Approximate values: calculated results with some random noise added.

For a bilayer with SbI₃ on top of Bi₂Te₂S (remark: this method failed a lab check: barrier for holes), the VBO (Bi₂Te₂S − SbI₃) at the approximate r2SCAN+rVV10 with HSE06 band edges level of theory is 0.5 eV.
For a bilayer with Sb₂Te₂Se on top of HfS₃ (remark: this method failed a lab check: barrier for holes), the VBO (HfS₃ − Sb₂Te₂Se) at the approximate r2SCAN+rVV10 with HSE06 band edges level of theory is about -1.42 eV.
The approximate r2SCAN+rVV10 with HSE06 band edges prediction for the VBO (BiOBr − GaTe) of a bilayer with GaTe on top of BiOBr (remark: this method failed a lab check: barrier for holes) is -1.97 eV.
Using approximate r2SCAN+rVV10 with HSE06 band edges, we find that the VBO (SiH − MgPSe₃) for a bilayer with MgPSe₃ on top of SiH (remark: this method failed a lab check: barrier for holes) is about 1.23 eV.
Within the approximate r2SCAN+rVV10 with HSE06 band edges approximation, the VBO (SnS₂ − Sb₂Te₂Se) for Sb2Te2Se on SnS2 (remark: this method failed a lab check: barrier for holes) takes the value -2.1 eV.
In the approximate r2SCAN+rVV10 with HSE06 band edges description of a bilayer with PtSeTe on top of W₀.₇₅Mo₀.₂₅Te₂ (remark: this method failed a lab check: barrier for holes), the VBO (Mo₀.₂₅W₀.₇₅Te₂ − PtSeTe) is 0.50 eV.
Note on a bilayer with W₀.₅Mo₀.₅Se₂ on top of SnS₂ (remark: this method failed a lab check: barrier for holes): VBO (SnS₂ − Mo₀.₅W₀.₅Se₂) with approximate r2SCAN+rVV10 with HSE06 band edges is about -2.0 eV.
At the approximate r2SCAN+rVV10 with HSE06 band edges level, the VBO (PtSeTe − WSeTe) for a bilayer with WSeTe on top of PtSeTe (remark: this method failed a lab check: barrier for holes) is about -0.60 eV.
Our approximate r2SCAN+rVV10 with HSE06 band edges estimate of the VBO (HfS₃ − BN) for a bilayer with BN on top of HfS₃ (remark: this method failed a lab check: barrier for holes) is about 0.1 eV.
In this work, the VBO (BiOBr − HfSe₃) for a bilayer with HfSe₃ on top of BiOBr (remark: this method failed a lab check: barrier for holes) at the approximate r2SCAN+rVV10 with HSE06 band edges level is -2.5 eV.
In the case of a bilayer with ZrNCl on top of MoSe₂ (remark: this method failed a lab check: barrier for holes), the VBO (MoSe₂ − ZrNCl) from approximate r2SCAN+rVV10 with HSE06 band edges is 2.08 eV.
In the approximate r2SCAN+rVV10 with HSE06 band edges description of Mo0.25W0.75Te2 on Bi2Se3 (remark: unreliable, as it has next to no gap; this method failed a lab check: barrier for holes), the VBO (Bi₂Se₃ − Mo₀.₂₅W₀.₇₅Te₂) is about -1.6 eV.
Note that the approximate r2SCAN+rVV10 with HSE06 band edges VBO (HfSSe − PtS₂) for PtS2 on HfSSe (remark: this method failed a lab check: barrier for holes) is 0.6 eV.
This section concerns a bilayer with MoS₂ on top of ZrS₃ (remark: this method failed a lab check: barrier for holes), whose VBO (ZrS₃ − MoS₂) in approximate r2SCAN+rVV10 with HSE06 band edges is about -0.88 eV.
The short answer is that the approximate r2SCAN+rVV10 with HSE06 band edges VBO (ZrS₂ − MoTeS) for a bilayer with MoTeS on top of ZrS₂ (remark: this method failed a lab check: barrier for holes) is -1.2 eV.
Turning to a bilayer with PtSe₂ on top of W₀.₇₅Mo₀.₂₅S₂ (remark: this method failed a lab check: barrier for holes), the approximate r2SCAN+rVV10 with HSE06 band edges VBO (Mo₀.₂₅W₀.₇₅S₂ − PtSe₂) amounts to -0.16 eV.
For the VBO (Mo₀.₂₅W₀.₇₅Se₂ − GaSe) for a bilayer with GaSe on top of W₀.₇₅Mo₀.₂₅Se₂ (remark: this method failed a lab check: barrier for holes), the approximate r2SCAN+rVV10 with HSE06 band edges value is about 0.8 eV.
